Task: estimate the ML-r²SCAN+rVV10 result for the (13-1) face of InPSe2S2 (No. 12).
Answer: ionization energy 6.10 eV